Values estimated by a neural network for possibly hypothetical materials (not first-principles results)

Crystal	Symmetry	Theory	Long-wavelength birefringence
Th3PuO8	Cm	ML-r2SCAN shifted to the HSE06 gap	0.04
Na3Sr3VSb2O12	P21	ML-r2SCAN shifted to the HSE06 gap	0.03
orthorhombic O6 Rb1 Sb1 Te1	Imma	ML-r2SCAN shifted to the HSE06 gap	0.026
monoclinic cesium magnesium phosphate (CsMgPO4)	P21/c	ML-r2SCAN shifted to the HSE06 gap	0.005